Estimates for ideal, clean interfaces

estimated r2SCAN+rVV10 run on film of TiRu(110) on CoPt(100) finished: work of separation = 4.75 J/m²
estimated r2SCAN+rVV10 run on Pnma Pt2Ge3(100) on I41/amd CaCrO4(110) (remark: this method failed a lab check: work of separation) finished: work of separation = 0.91 J/m²
estimated r2SCAN+rVV10 run on film of Li(110) on TiSe2(0001) finished: work of separation = 1.88 J/m²
estimated r2SCAN+rVV10 run on film of CrB(111) on MgCl2(0001) (remark: this method failed a lab check: work of separation) finished: work of separation = 0.24 J/m²
estimated r2SCAN+rVV10 run on film of CoGe2(201) on TaB2(0001) finished: work of separation = 4.31 J/m²
estimated r2SCAN+rVV10 run on I41md NbP(101) on Fm-3m NbC(100) finished: work of separation = 2.18 J/m²
estimated r2SCAN+rVV10 run on film of Na(110) on rhombohedral InSe(0001) (remark: this method failed a lab check: work of separation) finished: work of separation = 0.6 J/m²
estimated r2SCAN+rVV10 run on film of La2O2S(0001) on SrZn2As2(0001) finished: work of separation = 1.7 J/m²
estimated r2SCAN+rVV10 run on film of TaNi2(001) on Zr2Ni(110) finished: work of separation = 4.35 J/m²
estimated r2SCAN+rVV10 run on film of Sb(0001) on Ca2SnO4(010) (remark: this method failed a lab check: work of separation) finished: work of separation = 0.55 J/m²
estimated r2SCAN+rVV10 run on film of Mo3Ge(111) on Nd2O2Se(0001) (remark: this method failed a lab check: work of separation) finished: work of separation = 2.16 J/m²
estimated r2SCAN+rVV10 run on film of LaZn5(0001) on AlP(110) (remark: this method failed a lab check: work of separation) finished: work of separation = 1.48 J/m²
estimated r2SCAN+rVV10 run on Pm-3m LaPb3(111) on P63/mmc Hf2S(0001) finished: work of separation = 2.8 J/m²
estimated r2SCAN+rVV10 run on film of CaCl2(110) on GaS(0001) finished: work of separation = 0.16 J/m²
estimated r2SCAN+rVV10 run on film of IrSi(101) on Nb2AlC(0001) finished: work of separation = 4.89 J/m²
estimated r2SCAN+rVV10 run on film of NbSb2(001) on β-W(100) finished: work of separation = 4.25 J/m²
estimated r2SCAN+rVV10 run on film of YGe(001) on TiGa3(001) finished: work of separation = 2.09 J/m²
estimated r2SCAN+rVV10 run on film of TaN(10-11) [P-62m] on ZrSi2(001) finished: work of separation = 2.86 J/m²
estimated r2SCAN+rVV10 run on film of Ga(111) on Sr2NBr(10-14) (remark: this method failed a lab check: work of separation) finished: work of separation = 1.32 J/m²
estimated r2SCAN+rVV10 run on film of YPt3(100) on Ge(100) (remark: this method failed a lab check: work of separation) finished: work of separation = 4.21 J/m²
estimated r2SCAN+rVV10 run on film of ZrW2(100) on PbI2(0001) (remark: this method failed a lab check: work of separation) finished: work of separation = 1.19 J/m²
estimated r2SCAN+rVV10 run on Tl(0001)/LaPO4(001) (monazite structure) stack (remark: this method failed a lab check: a work of adhesion's change between two substrates) finished: work of separation = 0.45 J/m²
estimated r2SCAN+rVV10 run on film of YAlO3(001) on Li2Se(110) finished: work of separation = 1.14 J/m²
estimated r2SCAN+rVV10 run on film of Zr9S2(001) on NbP(001) finished: work of separation = 4.17 J/m²
estimated r2SCAN+rVV10 run on film of Cu(111) on Ti5Si4(101) finished: work of separation = 3.15 J/m²
estimated r2SCAN+rVV10 run on film of TlInSe2(110) on CaZn2As2(10-11) finished: work of separation = 0.52 J/m²
estimated r2SCAN+rVV10 run on Pm-3m ErMg(111) on Fd-3m TiW(111) [bcc (111)] finished: work of separation = 3.62 J/m²
estimated r2SCAN+rVV10 run on film of VFeSb(110) on Ba2ZnO3(001) finished: work of separation = 1.58 J/m²
estimated r2SCAN+rVV10 run on film of ZnSe(110) on CuAlSe2(101) finished: work of separation = 0.36 J/m²
estimated r2SCAN+rVV10 run on Fd-3m PrMg2(110) on Fm-3m CoSi2(110) finished: work of separation = 2.95 J/m²
estimated r2SCAN+rVV10 run on film of NbSe2(0001) on CaSe(100) (remark: this method failed a lab check: work of separation) finished: work of separation = 0.42 J/m²
estimated r2SCAN+rVV10 run on film of KBrO3(11-20) on LiF(100) finished: work of separation = 0.29 J/m²